Values estimated by a neural network for materials that may not exist:

## Na3MnF7 (P4/mnc, tetragonal)
ML-r2SCAN+rVV10 results
largest local moment: 2.38 μB

## La2ScTi6Fe9 (R3m)
ML-DFT-r2SCAN results
largest local moment: 2.54 μB

## NaCoN (Pnma, orthorhombic)
ML-DFT-r2SCAN results
largest local moment: 1.50 μB

## Cs2MnO3 (Cmcm, orthorhombic)
ML-r2SCAN+U results
largest local moment: 2.51 μB